# Predictions of a model fitted to DFT (not simulated directly)

We ran an ML model of the study of a defect (r2SCAN, against HSE06's band edges, with one trapped carrier's self-interaction removed) on the point defect N_O in CuHo2O4 (I4/mmm) (remark: further charges may be stable) and found that its defect's formation energy in mid-gap, under the growth that favours it is 3.50 eV.
We ran ML-r2SCAN+rVV10 on orthorhombic Nb5B6 (010)/CrB-type TaB (111), coincidence cell 3 (remark: this method failed a lab check) and found that its work of separation is 5.60 J/m².
When Ge7NbSn8Te16 (Cm) is calculated with ML-HSE06, the estimated band gap is 0.19 eV.
We ran ML-r2SCAN+rVV10 on Cl3HgI3Tl4 (P4/mnc) and found that its bulk modulus is 20.6 GPa.